# Values estimated by a neural network for real and hypothetical materials

[ML-r2SCAN+rVV10] Pd(001) on TiSi(110) (FeB structure) (remark: this method failed a lab check): effective work of adhesion min(W_sep, 2γ_metal) = 4.13 J m-2
[ML-r2SCAN+rVV10] Sb(0001) on Al-ended Ta2AlC(0001) (211 MAX structure) (remark: this method failed a lab check): effective work of adhesion min(W_sep, 2γ_metal) = 0.59 J m-2
[ML-r2SCAN+rVV10] Cu(111) on ZnTiO3(0001) (ilmenite structure) (remark: this method failed a lab check): effective work of adhesion min(W_sep, 2γ_metal) = 1.08 J m-2
[ML-r2SCAN+rVV10] Rh(111)/Ta-terminated Ta2B(001) (CuAl2 structure) stack (remark: this method failed a lab check): effective work of adhesion min(W_sep, 2γ_metal) = 5.5 J m-2
[ML-r2SCAN+rVV10] Sr(001)/MgO(001) (rock salt structure) stack (remark: this method failed a lab check): effective work of adhesion min(W_sep, 2γ_metal) = 0.394 J m-2
[ML-r2SCAN+rVV10] CoAl(110)/Ti-terminated PbTiO3(100) (tetragonal perovskite structure) stack (remark: this method failed a lab check): effective work of adhesion min(W_sep, 2γ_metal) = 1.48 J m-2
[ML-r2SCAN+rVV10] Ta(110)/SrMoO4(112) (scheelite structure) stack (remark: this method failed a lab check): effective work of adhesion min(W_sep, 2γ_metal) = 1.68 J m-2
[ML-r2SCAN+rVV10] Pb(111)/NaCl(110) (rock salt structure) stack (remark: this method failed a lab check): effective work of adhesion min(W_sep, 2γ_metal) = 0.292 J m-2
[ML-r2SCAN+rVV10] Na(110)/LiF(110) (rock salt structure) stack (remark: this method failed a lab check): effective work of adhesion min(W_sep, 2γ_metal) = 0.317 J m-2
[ML-r2SCAN+rVV10] Tl(0001)/TiO2-terminated BaTiO3(001) (cubic perovskite structure) stack (remark: this method failed a lab check): effective work of adhesion min(W_sep, 2γ_metal) = 0.72 J m-2
[ML-r2SCAN+rVV10] Ir(001)/C-terminated MoC(0001) (tungsten carbide structure) stack (remark: this method failed a lab check): effective work of adhesion min(W_sep, 2γ_metal) = 6.3 J m-2
[ML-r2SCAN+rVV10] Ga(010)/Ni2B(101) (CuAl2 structure) stack (remark: this method failed a lab check): effective work of adhesion min(W_sep, 2γ_metal) = 2.67 J m-2